## Sb₃Cr₂Al₂ (space group R-3m)
ML-r²SCAN results
paramagnetic Curie–Weiss temperature: 100 K